Within ML-r2SCANh, Co6Zn3Ba4Si3N10 (Pca21, orthorhombic) is found to have a high-frequency dielectric constant ε_∞ of 7.93.